Crystal; Symmetry; Theory; Remark; Result
amorphous TiNbOx (Ti:Nb = 66:34); -; ML-r²SCAN+rVV10; a learned potential made the glass; gravimetric density 4.18 g/cm^3
AuVO₄; Amm2, no. 38; ML-r2SCAN; -; modulus of elasticity in shear 15.5 GPa